Estimates for ideal, clean interfaces

[estimated r2SCAN+rVV10] cubic TiN (100) on top of cubic KZnF₃ (100) (remark: this method failed a lab check: work of separation): work of separation (WoS) = 1.64 J/m^2